# Output of a DFT surrogate (not first-principles results)

* K2Mg4TiF14 in C2/m: ML-DFT (r2SCAN) electron effective mass 33 mₑ
* Li6MgSe4 in R-3m: ML-r2SCAN+rVV10 electron effective mass 0.40 mₑ
* CrSb3O9 in P-1: ML-DFT (r2SCAN) electron effective mass 0.41 mₑ
* SrCu2ThS4 in C2/m: ML-DFT (r2SCAN) electron effective mass 0.77 mₑ
* ordered Mg0.75Cd0.25In3GaAs4S in C2/m: ML-HSE06 with spin-orbit coupling where it matters, over all directions electron effective mass 0.080 mₑ
* CaGa2P2 in R-3m: ML-DFT (r2SCAN) electron effective mass 0.36 mₑ
* Np3O7F in Amm2: ML-r2SCAN+U electron effective mass 7.1 mₑ
* K6H2ClF3 in C2/m: ML-DFT (r2SCAN) electron effective mass 1.00 mₑ
* Sc2UO6 in P42/mnm: ML-DFT (r2SCAN) electron effective mass 32 mₑ
* Li2Ca8O9 in P-3m1: ML-DFT (r2SCAN) electron effective mass 0.78 mₑ
* Sr(VO3)2 in Fdd2: ML-DFT (r2SCAN) electron effective mass 5.5 mₑ
* RbScUSe5 in Cmcm: ML-r2SCAN+rVV10 electron effective mass 7.4 mₑ
* Ag2SnBr4F2 in C2/m: ML-r2SCAN+rVV10 electron effective mass 0.40 mₑ
* C11H17BrO4 in Cc: ML-r2SCAN+rVV10 electron effective mass 8.8 mₑ
* Ra(H2S)(SH)2 in Pmc2_1: ML-r2SCAN+rVV10 electron effective mass 0.60 mₑ
* MnZnFeSbSe2O12 in C2/m: ML-r2SCAN+U electron effective mass 0.73 mₑ